# A fitted model's guesses for materials that may not exist (not first-principles results)

| Crystal | Symmetry | System | Theory | Remark | Result |
|---|---|---|---|---|---|
| Sc-Zr-Sn compound ScZr3Sn | #2 | (100)-oriented surface | ML-r2SCAN | - | surface energy 1.48 J/m2 |
| In0.1875Al0.125Ga0.6875N–GaN heterointerface on a (0001) AlN substrate | - | - | ML-HSE06 with spin–orbit coupling | this method failed a lab check | hole barrier from the first layer into the second 0.18 eV |
| yttrium bismuth telluride (Y3Bi2Te) | #71 | (031)-oriented surface | ML-r2SCAN | - | surface energy 0.56 J/m2 |
| Sc8Te3Se3S4 | I4/mmm | - | ML-r²SCAN+rVV10 | - | plasma frequency 3.04 eV |
| KAu31S16 | R-3m | - | ML-r²SCAN+rVV10 | - | static dielectric constant 8.5 |
| La-Mg-Zr-Cu compound LaMg8Zr3Cu12 | #51 | - | ML-r2SCAN | - | formation energy -0.12 eV/atom |
| HgZnGe2As4 | #82 | - | ML-r2SCAN | - | mean lattice thermal conductivity with one isotope of each element at 300 K by the Boltzmann equation in r2SCAN 4.5 W/(m K) |
| AgNbO3–CaZr0.75Sn0.25O3 heterointerface on a (001) CaSnO3 substrate | - | - | an ML model of a dielectric-dependent hybrid with spin–orbit coupling | this method failed a lab check | electron barrier from the first layer into the second 2.93 eV |
| amorphous Si47Al34Hf19 oxynitride with 30% N | - | - | ML-r²SCAN+rVV10 | a learned potential made the glass | Young's modulus 144 GPa |
| PbZr0.25Sn0.75O3–SrZr0.75Ti0.25O3 heterointerface on a (001) KNbO3 substrate | - | - | an ML model of a dielectric-dependent hybrid with spin–orbit coupling | this method failed a lab check | electron barrier from the first layer into the second 0.62 eV |
| Mo3Sb4AsTe2 | #139 | neutral vacant molybdenum site, Mo-rich conditions | ML-r2SCAN | - | formation energy 2.13 eV |
| amorphous Ge21As12Se33S34 | - | - | ML-r²SCAN+D3 | a learned potential made the glass | formation energy -0.15 eV/atom |